# Surrogate-model predictions for materials that may not exist (not simulated directly)

Calculations on Tl(10-10)/single-layer BiOI with ML-r2SCAN+rVV10 with HSE06 band edges (remark: this method failed a lab check) yield a ΦBn of -0.54 eV.